Surrogate-model predictions

* beta-Ga2O3, (As_Ga + Fe_Ga) complex: ML-hybrid DFT (HSE06) (remark: shallow levels aren't counted) transition level above valence band (+2/+1) 2.77 eV
* wurtzite GaN (space group P63mc), Ca on Ga's site next to Y on Ga's site: surrogate hybrid DFT (HSE06) (remark: shallow levels aren't counted) transition level above valence band (0/-1) 0.55 eV
* HfO2 (space group Pca21), Se on O's site next to interstitial Mn: surrogate hybrid DFT (HSE06) (remark: shallow levels aren't counted) transition level above valence band (+2/+1) 2.75 eV
* ordered Hf0.5Zr0.5O2 (space group Pc), (S_O + W_Hf) complex, alloy with ordered site occupancy: ML-predicted hybrid DFT (HSE06) (remark: shallow levels aren't counted) transition level above valence band (+4/+2) 1.64 eV